ML estimates for known or invented materials (not simulated directly).

ML-HSE06 gives monoclinic bismuth nickel fluoride (BiNiF<sub>5</sub>) (space group C2/c) a predicted least direct gap of 5.47 eV.